Formula, Symmetry, Theory, Result
monoclinic Ti17HgSi11, Cm, ML-r2SCAN, net magnetization 0.001 μB/atom
tetragonal La10Y2Re4O29, I-4m2, ML-r2SCAN shifted to the HSE06 gap, α_direct at λ = 589 nm 1.9 per μm